Estimates for ideal, clean interfaces

We ran ML-predicted r2SCAN+rVV10 on the hexagonal Hf(10$\bar{1}$1)/orthorhombic ScSi(010) interface and found that its work of separation is 2.55 J/m². When the rhombohedral MgB$_{9}$N(0001)/orthorhombic perovskite GdGaO$_{3}$(110) interface is calculated with ML-predicted r2SCAN+rVV10, the work of separation is 2.09 J/m². We ran ML-predicted r2SCAN+rVV10 on Pm-3m HoTl(110) on Pmmn Cu3Sn(100) and found that its work of separation is 2.09 J/m². When the NaCl-type PaAs(100)/trigonal Ni$_{2}$In$_{3}$(01$\bar{1}$1) interface is calculated with ML-predicted r2SCAN+rVV10, the work of separation is 1.59 J/m². When the hexagonal Li$_{3}$P(0001)/orthorhombic ThS$_{2}$(001) interface is calculated with ML-predicted r2SCAN+rVV10, the work of separation is 1.21 J/m². When Fm-3m Ir(110) on Fm-3m TaN(100) is calculated with ML-predicted r2SCAN+rVV10, the work of separation is 4.28 J/m². When the cubic AcH$_{2}$(110)/cubic CuCl(110) interface is calculated with ML-predicted r2SCAN+rVV10 (remark: this method failed a lab check: work of separation), the work of separation is 1.01 J/m². When the cubic LaRh$_{2}$(100)/cubic ZrMo$_{2}$(100) interface is calculated with ML-predicted r2SCAN+rVV10, the work of separation is 5.06 J/m². When the face-centered cubic Rh(110)/tetragonal Nb$_{5}$Se$_{4}$(110) interface is calculated with ML-predicted r2SCAN+rVV10, the work of separation is 2.73 J/m². We ran ML-predicted r2SCAN+rVV10 on the tetragonal ZrAl$_{3}$(001)/cubic HgF$_{2}$(100) interface (remark: this method failed a lab check: work of separation) and found that its work of separation is 3.91 J/m². When Fe(110) bonded to TiO$_{2}$(001) (brookite type) is calculated with ML-predicted r2SCAN+rVV10 (remark: this method failed a lab check: a work of adhesion's change between two substrates), the work of separation is 2.01 J/m². We ran ML-predicted r2SCAN+rVV10 on I-4 Ti3Ge(101) on Pm-3m SrTl(111) and found that its work of separation is 1.9 J/m². We ran ML-predicted r2SCAN+rVV10 on Ce(001) bonded to Mg-ended cubic perovskite-type KMgF$_{3}$(001) (remark: this method failed a lab check: a work of adhesion's change between two substrates) and found that its work of separation is 0.73 J/m². We ran ML-predicted r2SCAN+rVV10 on the cubic YB$_{6}$(110)/orthorhombic CuTe(001) interface and found that its work of separation is 0.89 J/m². We ran ML-predicted r2SCAN+rVV10 on the cubic rubidium hexachloroplatinate (111)/tetragonal terbium phosphate (100) interface and found that its work of separation is 0.51 J/m². When the orthorhombic MoO$_{3}$(100)/orthorhombic Gd$_{3}$NbO$_{7}$(010) interface is calculated with ML-predicted r2SCAN+rVV10, the work of separation is 1.4 J/m². When the tetragonal Nb$_{4}$O$_{5}$(201)/hexagonal Hf$_{3}$Al$_{3}$C$_{5}$(0001) interface is calculated with ML-predicted r2SCAN+rVV10, the work of separation is 3.26 J/m². We ran ML-predicted r2SCAN+rVV10 on Li(110) on B-ended TaB2(0001) (aluminium diboride structure) (remark: this method has passed no lab check, and failed one on pairs that react) and found that its work of separation is 3.51 J/m². When the trigonal Ni$_{2}$In$_{3}$(0001)/antifluorite Rh$_{2}$P(111) interface is calculated with ML-predicted r2SCAN+rVV10, the work of separation is 2.25 J/m². We ran ML-predicted r2SCAN+rVV10 on the hexagonal WB$_{2}$(10$\bar{1}$2)/hexagonal Pt$_{2}$B(0001) interface and found that its work of separation is 3.63 J/m². When the cubic Laves phase HfMo$_{2}$(110)/C49 ZrSi$_{2}$(021) interface is calculated with ML-predicted r2SCAN+rVV10, the work of separation is 3.86 J/m². When the rhombohedral PdCoO$_{2}$(01$\bar{1}$2)/tetragonal BaZrN$_{2}$(001) interface is calculated with ML-predicted r2SCAN+rVV10 (remark: this method failed a lab check: work of separation), the work of separation is 1.22 J/m². When the tetragonal LiOH(001)/cubic OsSi(100) interface is calculated with ML-predicted r2SCAN+rVV10, the work of separation is 0.88 J/m². We ran ML-predicted r2SCAN+rVV10 on the orthorhombic HfSi(210)/cubic In$_{2}$O$_{3}$(100) interface (remark: this method failed a lab check: work of separation) and found that its work of separation is 2.25 J/m². We ran ML-predicted r2SCAN+rVV10 on the cubic Nb$_{3}$Sn(110)/cubic CdSe(110) interface (remark: this method failed a lab check: work of separation) and found that its work of separation is 2.34 J/m². When the rhombohedral Ni$_{3}$S$_{2}$(10$\bar{1}$1)/hexagonal Sc$_{5}$Ge$_{3}$(0001) interface is calculated with ML-predicted r2SCAN+rVV10, the work of separation is 2.92 J/m². When the CsCl-type TiTc(100)/tetragonal NbAs(101) interface is calculated with ML-predicted r2SCAN+rVV10, the work of separation is 4.5 J/m². When the L21 Co$_{2}$MnSn(111)/tetragonal Ta$_{2}$Ni(110) interface is calculated with ML-predicted r2SCAN+rVV10, the work of separation is 5.41 J/m². We ran ML-predicted r2SCAN+rVV10 on the orthorhombic V$_{3}$B$_{4}$(001)/tetragonal NbAs(001) interface and found that its work of separation is 4.46 J/m². We ran ML-predicted r2SCAN+rVV10 on the cubic LaZn(110)/cubic YIr$_{2}$(111) interface and found that its work of separation is 3.04 J/m². We ran ML-predicted r2SCAN+rVV10 on Fm-3m Rb2TeCl6(110) on R-3m Ge4As2Te7(0001) and found that its work of separation is 0.18 J/m². We ran ML-predicted r2SCAN+rVV10 on P6/mmm BaAg5(0001) on P6/mmm ThNi2(0001) and found that its work of separation is 2.59 J/m².